{"formula": "CaTeSe3", "sg": "No. 62", "case": "neutral vacancy on the selenium sublattice, Se-rich", "xc": "ML-r2SCAN+rVV10", "defect formation energy [eV]": 0.9}
{"formula": "BaTeS3", "sg": "No. 62", "case": "bismuth substitutional on tellurium, in the growth that favours it most", "xc": "ML-r2SCAN+rVV10 with HSE06 band edges", "remark": "further charges may be stable", "midgap formation energy [eV]": 0.6}
{"formula": "W2SeS3", "sg": "No. 6", "case": "hydrogen interstitial", "xc": "ML-DD-RSH-CAM", "remark": "further charges may be stable", "charge-state transition level (−1/0) referenced to the VBM [eV]": 1.3}
{"formula": "MgHfNiRh", "sg": "F-43m", "xc": "ML-DFT-r2SCAN", "G [GPa]": 43}
{"formula": "AlP6N11", "sg": "C2/m", "xc": "ML-r2SCAN+rVV10", "hole mass [m_0]": 1.8}
{"formula": "Ag6PdMn2 (11-3)", "sg": "No. 12", "xc": "ML-DFT-r2SCAN", "surface energy [J/m2]": 1.1}
{"formula": "trigonal La2O2Se (01-11)/tetragonal Sr4As2O (001) heterojunction", "xc": "ML-r2SCAN+rVV10 with HSE06 band edges", "VBO (La2O2Se relative to Sr4As2O) [eV]": -1.3}
{"formula": "β-(AlxGa1−x)2O3 (x = 0.375)/β-(AlxGa1−x)2O3 (x = 0.625) interface, pseudomorphic on β-Al1.25In0.25Ga0.5O3(−201)", "xc": "an ML model of a dielectric-dependent hybrid + SOC", "remark": "this method failed a lab check", "CBO (β-Al1.25Ga0.75O3 relative to β-Al0.75Ga1.25O3) [eV]": 0.5}